{"formula": "Bi2BeS4", "sg": "P21/c", "case": "Be interstitial", "xc": "ML-r2SCAN with HSE06 band edges", "remark": "further charges may be stable", "(0/+) thermodynamic transition level above the valence band edge [eV]": 1.87}
{"formula": "ScTaO4", "sg": "I41/amd", "case": "interstitial H", "xc": "ML-r2SCAN with HSE06 band edges", "remark": "further charges may be stable", "(0/+) thermodynamic transition level above the valence band edge [eV]": 4.28}